Calculated results with some random noise added

{"compound": "HfO2", "space_group": "Pca21", "system": "1NN complex of one Si atom in place of a host Hf atom with an interstitial O atom", "method": "approximate HSE06", "remark": "some electrons of Si_Hf–O_i(-4) may be the host's own", "defect-pair binding energy for Si_Hf(-2) + O_i(-2) → Si_Hf–O_i(-4) [eV]": 0.28}
{"compound": "zinc-blende GaSb", "system": "1NN complex of a vacant Ga site with Zn at a site normally held by Ga", "method": "approximate HSE06", "binding energy (positive if they attract) (Zn_Ga(-1) + v_Ga(-1) → Zn_Ga–v_Ga(-2)) [eV]": 0.22}
{"compound": "monoclinic ZrO2", "space_group": "P21/c", "system": "Ge_Zr-La_Zr pair", "method": "approximate HSE06", "binding energy of the 0 complex [eV]": 1.23}
{"compound": "C", "space_group": "Fd-3m", "system": "O on C's site next to a vacancy of C", "method": "approximate HSE06", "binding energy (attraction positive) for O_C(0) + v_C(-1) → O_C–v_C(-1) [eV]": 4.99}
{"compound": "α-quartz SiO2", "system": "Hf on Si's site next to Hf on Si's site", "method": "approximate HSE06", "pair binding energy (Hf_Si(-1) + Hf_Si(0) → Hf_Si–Hf_Si(-1)) [eV]": -0.15}
{"compound": "rutile GeO2", "space_group": "P42/mnm", "system": "1NN complex of F substituting for O with an empty Ge lattice site", "method": "approximate HSE06", "remark": "the host may rearrange around F_O–v_Ge(0); F_O–v_Ge can rearrange into a lower defect; the host may rearrange around v_Ge(-1); v_Ge can rearrange into a lower defect", "fixed-charge binding energy for F_O(+1) + v_Ge(-1) → F_O–v_Ge(0) [eV]": 2.1}
{"compound": "zinc-blende SiGe", "space_group": "F-43m", "system": "nearest-neighbour pair of a vacancy on the Ge sublattice and the B_Ge substitutional defect, an ordered alloy", "method": "approximate HSE06", "remark": "B_Ge–v_Ge(-1) can rearrange into a lower defect; v_Ge(0) can rearrange into a lower defect", "pair binding energy at total charge -1 [eV]": -0.38}
{"compound": "zinc-blende CdTe", "space_group": "F-43m", "system": "As on the Te sublattice next to As occupying one Te site", "method": "approximate HSE06", "remark": "the host may rearrange around As_Te–As_Te(0)", "binding energy (positive if they attract) (between neutral defects) [eV]": 0.62}
{"compound": "HfZrO4", "space_group": "Pc", "system": "complex of a F_O substitution and gallium replacing a hafnium atom, an ordered alloy", "method": "approximate HSE06", "binding energy of the 0 complex [eV]": -0.13}
{"compound": "3C-SiC", "system": "H interstitial as a nearest neighbour of a single C vacancy", "method": "approximate HSE06", "remark": "the atom fills the vacancy", "binding energy (positive if they attract) (v_C(+2) + H_i(+1) → v_C–H_i(+3)) [eV]": 0.47}
{"compound": "wurtzite AlN", "space_group": "P63mc", "system": "Ga on the Al sublattice next to a single Al vacancy", "method": "approximate HSE06", "remark": "Ga_Al–v_Al can rearrange into a lower defect; v_Al can rearrange into a lower defect", "complex binding energy, Ga_Al(0) + v_Al(-2) → Ga_Al–v_Al(-2) [eV]": -0.59}
{"compound": "wurtzite GaN", "system": "manganese substituting for gallium beside fluorine replacing a nitrogen atom", "method": "approximate HSE06", "binding energy when E_F lies at the valence band's top [eV]": -0.3}
{"compound": "zinc-blende GaP", "system": "vacancy on the Ga sublattice and a single O atom replacing P side by side", "method": "approximate HSE06", "remark": "v_Ga can rearrange into a lower defect", "binding energy (positive if they attract) (O_P(+1) + v_Ga(-1) → O_P–v_Ga(0)) [eV]": 2.07}
{"compound": "beta-Si3N4", "space_group": "P63/m", "system": "Al on Si's site next to a vacancy of N", "method": "approximate HSE06", "binding energy (positive if they attract) (Al_Si(-1) + v_N(+3) → Al_Si–v_N(+2)) [eV]": 2.06}
{"compound": "wurtzite ZnO", "system": "F on O's site next to In on Zn's site", "method": "approximate HSE06", "binding energy with pair and constituents neutral [eV]": -0.52}
{"compound": "bixbyite In2O3", "system": "Mg occupying one In site and the Hf_In substitutional defect side by side", "method": "approximate HSE06", "neutral binding energy [eV]": 1.91}
{"compound": "rutile TiO2", "space_group": "P42/mnm", "system": "nearest-neighbor pair of a gallium atom occupying a titanium site and an Al_Ti substitution", "method": "approximate HSE06", "remark": "sensitive to the host's soft mode", "charge-neutral pair binding energy [eV]": 0.26}
{"compound": "alpha-Al2O3", "space_group": "R-3c", "system": "F_O-La_Al pair", "method": "approximate HSE06", "charge-conserving binding energy for F_O(+1) + La_Al(0) → F_O–La_Al(+1) [eV]": 0.47}
{"compound": "MgO", "space_group": "Fm-3m", "system": "complex of boron replacing a magnesium atom and boron at a magnesium site", "method": "approximate HSE06", "binding energy of the pair in charge state 0 [eV]": 4.92}
{"compound": "hafnon, HfSiO4", "system": "N occupying one O site with a single F atom replacing O as its nearest neighbour", "method": "approximate HSE06", "binding energy for all-neutral constituents [eV]": 4.4}
{"compound": "zinc-blende GaAs", "system": "Mg atom occupying a Ga site paired with a H atom at an interstitial site", "method": "approximate HSE06", "binding energy of the complex formed via Mg_Ga(-1) + H_i(+1) → Mg_Ga–H_i(0) [eV]": 0.56}
{"compound": "diamond cubic Si", "space_group": "Fd-3m", "system": "C substituting for Si beside substitutional C on the Si sublattice", "method": "approximate HSE06", "binding energy (positive if they attract) (between neutral defects) [eV]": -1.23}
{"compound": "β-Ga2O3", "system": "substitutional Zr on the Ga sublattice beside substitutional C on the O sublattice", "method": "approximate HSE06", "remark": "C_O–Zr_Ga(+5) has rearranged away from the named sites; C_O–Zr_Ga(+5) may not be converged; C_O(+5) may not be converged", "binding energy at E_F = the host's own trapped hole's level [eV]": -1.89}
{"compound": "2H-WSe2", "system": "nearest-neighbour pair of O at a site normally held by Se and the H_i defect", "method": "approximate HSE06", "charge-neutral pair binding energy [eV]": 0.22}